ML estimates for known or invented materials

P4/mmm MnPd(001) on R3m NiS(11-20) | ML-r2SCAN+rVV10 (remark: this method failed a lab check) | work of separation 2.79 J/m²
orthorhombic CaTiO₃(001) on top of cuprite Cu₂O(110) | ML-r2SCAN+rVV10 with HSE06 band edges | valence band offset Ev(CaTiO₃) − Ev(Cu₂O) -2.62 eV
Er2Cd2GeO7 (space group P-421m), (100) surface | ML-DFT (r2SCAN) (remark: 4f levels left out) | ionisation energy 6.14 eV
Pd(001) on Sc-ended ScB2(11−21) (aluminium diboride structure) | ML-r2SCAN+rVV10 (remark: this method failed a lab check) | work of separation 3.81 J/m²